Values estimated by a neural network for possibly hypothetical materials (not simulated directly).

Within ML-PBEsol+U, NiTa2O6 [P42/mnm] is found to have a static relative permittivity of 31.
GaSn3I5Cl4 [R3m] was studied in ML-r2SCAN and r2SCAN+rVV10, where its static relative permittivity equals 18.
Na2CaGeO4 [P212121] was studied in ML-r2SCAN, where its static relative permittivity equals 8.
Within ML-r2SCAN, Ti3Po2Se3O16 [Pnma] is found to have a static relative permittivity of 28.
AgCdBeBS4 [P-1] was studied in ML-r2SCANh, where its static relative permittivity equals 9.
K2Rh2SnO6 [Cc] was studied in ML-r2SCAN, where its static relative permittivity equals 9.
Within ML-r2SCAN, Hf3Pd4In2Sb2 [I-42m] is found to have a static relative permittivity of 22.
Tl2CrH2F8 [C2/m] was studied in ML-r2SCAN+U and HSE06, where its static relative permittivity equals 11.
Within ML-r2SCAN, Dy3WO6(BO3) [P63] is found to have a static relative permittivity of 15.
Within ML-r2SCAN, BaTiSi3O9 [P-6c2] is found to have a static relative permittivity of 11.
Ca2Sc2Ge3S8 [P2/m] was studied in ML-r2SCAN and r2SCAN+rVV10, where its static relative permittivity equals 41.
Within ML-HSEsol, cubic GaMo4Se8 is found to have a static relative permittivity of 12.